None of the values below was calculated or measured; each is a machine-learned estimate of what the named method would yield. Some random noise has been added.

The surrogate r2SCAN value of the relaxed work of separation (impurity left on the energetically preferred surface) for TaN-ended TaN(10-11) (tungsten carbide structure) covered first with 5.7e14 boron atoms per square centimetre and then with K(110) (remark: not checked against measurements) is 1.1 J/m^2.
For platinum at an interstitial site trapped by the dopant-decorated vacancy C4V in α-Ge, the surrogate HSE06 sequential binding energy (energy with which the preformed neutral cluster holds one further neutral interstitial) is 2.2 eV.
The value we adopt for the surrogate r2SCAN segregation energy per atom (most stable interface position minus a position inside the semiconductor) of boron on the Si sublattice sitting between the Ag₃Sn film and the Si(001) surface (remark: an idealized interface) is -0.4 eV.
What does surrogate r²SCAN+rVV10 give for the work of separation after relaxation of Co(0001) bonded to YOF(0001) (rhombohedral oxyfluoride structure) with aluminum at a coverage of 1/4 ML in between (remark: this method failed a lab check: a work of adhesion's change between two substrates)? 0.77 J/m^2.
When a substitutional vanadium dopant complexed with copper at an interstitial site in diamond-cubic germanium is treated with surrogate HSE06, the complex binding energy (neutral pair from neutral constituents, positive means attraction) is about 1.64 eV.
Our surrogate HSE06 estimate of the binding energy (positive if they attract) (between neutral defects) for a F–Pd defect pair (F$_{\mathrm{O}}$–Pd$_{\mathrm{i}}$) in rutile (TiO$_{2}$) is about 0.0 eV.
Checked the surrogate r2SCAN dopant segregation energy (best interface site relative to the semiconductor interior, negative if the interface is preferred) for a single tellurium atom replacing Si at the Si(111) face beneath a layer of ScPd₃ (remark: an idealized interface) and got -1.6 eV.
With surrogate HSE06, the binding energy (positive if they attract) (between neutral defects) for the boron–vacancy complex (BAl–VAl) in B3 aluminium arsenide is 0.3 eV.
Density functional theory with surrogate r2SCAN puts the interface segregation energy (referenced to the dopant inside the semiconductor, negative if the best interface site attracts it) for nitrogen on the Si sublattice sitting between the amorphous La₂O₃ film and the Si(001) surface (remark: an idealized interface; a learned potential made the glass) at -1.5 eV.
Result for Si-ended V₃Si(111) (A15 structure) covered first with 1.2e15 titanium atoms per square centimetre and then with TiN(001) (remark: not checked against measurements), surrogate r2SCAN level, relaxed work of adhesion: 2.6 J/m^2.
